A fitted model's guesses for materials that may not exist (not calculations):

Calculations on Pd₂CsSb₂ (C2/m, #12) with ML-r2SCAN meta-GGA yield a reflectance (450 nm) of 34.6 %. With ML-r2SCAN meta-GGA, we obtain for SnAu₃Ca₂ (P6₃/mmc, #194) a reflectance (450 nm) of 57.8 %. With ML-r2SCAN meta-GGA, we obtain for BiAg₆Te₂ (I4mm, #107) a reflectance (450 nm) of 46.0 %. With ML-r2SCAN meta-GGA, we obtain for Bi₆Ca₅Sr (Cmmm, #65) a reflectance (450 nm) of 39.1 %. With ML-r2SCAN+rVV10, we obtain for ScTiSb (P63/mmc) a reflectance (450 nm) of 41.9 %. Calculations on VGa₂Rh₂Sr (P4/mmm, #123) with ML-r2SCAN meta-GGA yield a reflectance (450 nm) of 50.5 %. Calculations on Mg4Bi (Imma) with ML-r2SCAN meta-GGA yield a reflectance (450 nm) of 76.7 %. With ML-r2SCAN meta-GGA, we obtain for Mn5Pd4Au (P4/mmm) a reflectance (450 nm) of 56.0 %. With ML-r2SCAN meta-GGA, we obtain for Rh₆PtSc₂Se₉ (P2₁/m, #11) a reflectance (450 nm) of 44.5 %. Calculations on SmCI (C2/m, #12) with ML-r2SCAN+rVV10 yield a reflectance (450 nm) of 18.2 %. With ML-r2SCAN meta-GGA, we obtain for RbCa2Si2 (P21/m) a reflectance (450 nm) of 38.3 %. Calculations on Rh5InBi (P4/mmm) with ML-r2SCAN meta-GGA yield a reflectance (450 nm) of 61.8 %. With ML-r2SCAN meta-GGA, we obtain for Ga₃Pd₂RhCu₃ (P6̄2m, #189) a reflectance (450 nm) of 50.2 %. Calculations on Ir₃Y₂Ge (P6₃/mmc, #194) with ML-r2SCAN meta-GGA yield a reflectance (450 nm) of 53.0 %. Calculations on ordered Ba₀.₂₅Ca₀.₇₅Co₂ (R3m, #160) with ML-r2SCAN meta-GGA yield a reflectance (450 nm) of 54.4 %. Calculations on BiBaS₂ (R3̄m, #166) with ML-r2SCAN+rVV10 yield a reflectance (450 nm) of 29.2 %. With ML-r2SCAN meta-GGA, we obtain for Au₅SF₅ (C2/m, #12) a reflectance (450 nm) of 24.2 %. Calculations on PdIr₃La₂Ge₄ (P4̄m2, #115) with ML-r2SCAN meta-GGA yield a reflectance (450 nm) of 40.6 %. Calculations on Bi₈Ni₃₀Sc₁₄Tm₅P₂₁ (P4̄m2, #115) with ML-r2SCAN meta-GGA yield a reflectance (450 nm) of 45.8 %. With ML-r2SCAN meta-GGA, we obtain for AgNiTa₄ (P4/mmm, #123) a reflectance (450 nm) of 52.6 %. Calculations on Si₃BiAl₂ (P4/mmm, #123) with ML-r2SCAN meta-GGA yield a reflectance (450 nm) of 62.9 %. Calculations on Bi₂Al₃Ca₃Sb₄ (Imm2, #44) with ML-r2SCAN meta-GGA yield a reflectance (450 nm) of 47.8 %. Calculations on Hf3Ga3S (P63/m) with ML-r2SCAN meta-GGA yield a reflectance (450 nm) of 50.0 %. With ML-r2SCAN meta-GGA, we obtain for Pt₄Ni₃Cu₂CoZn (Cmmm, #65) a reflectance (450 nm) of 61.2 %.